Calculated results with some random noise added

monoclinic HfO2, Zr on Hf's site next to interstitial F | approximate HSE06 (remark: Zr_Hf–F_i(+1) can rearrange into a lower defect; Zr_Hf–F_i can rearrange into a lower defect; F_i(+1) can rearrange into a lower defect; F_i can rearrange into a lower defect) | pair binding energy for a Fermi level at the host's own trapped hole's level: -0.13 eV
wurtzite GaN, F_N-Fe_Ga pair | approximate HSE06 | depth of the +2/+1 level below the CBM: 2.21 eV
AlN (P63mc), +2 state of interstitial C, wurtzite | approximate r2SCAN | rate-limiting migration barrier (within the (0 0 1) plane): 1.1 eV
4H-SiC (P63mc), Si monovacancy directly beside the S_C substitutional defect | approximate HSE06 (remark: S_C–v_Si can rearrange into a lower defect; v_Si can rearrange into a lower defect) | binding energy of the pair in charge state +1: 3.45 eV
Hf0.5Zr0.5O2 in hafnia's polar orthorhombic form, with Hf and Zr in alternate (001) planes, nearest-neighbor pair of a Ta_Hf substitution and N in place of one O atom | approximate HSE06 | binding energy for N_O(+3) + Ta_Hf(+1) → N_O–Ta_Hf(+4): -0.87 eV
WSe2 (P63/mmc), migration of interstitial Ar, bulk 2H, charge 0 | approximate HSE06 (remark: r2SCAN's barrier changed by -0.32 eV from the smaller supercell to the larger, so it may not be converged in the cell's size) | diffusion barrier (within the (0 0 1) plane): 1.85 eV
alpha-Al2O3, nearest-neighbor pair of a H atom at an interstitial site and Ca in place of one Al atom | approximate HSE06 | ε(0/-2) − E_V: 6.01 eV
β-Si3N4, boron on the silicon site paired with oxygen replacing a nitrogen atom | approximate HSE06 | binding energy evaluated at mid-gap: 1.97 eV
c-Si, Al_Si-Pt_Si complex | approximate HSE06 | binding energy (positive if they attract) (between neutral defects): 1.06 eV
InGaZnO4 (P2/m), complex of one F atom in place of a host O atom and Al on the Zn sublattice at nearest-neighbour separation, an ordered alloy | approximate HSE06 | binding energy with pair and constituents neutral: -0.97 eV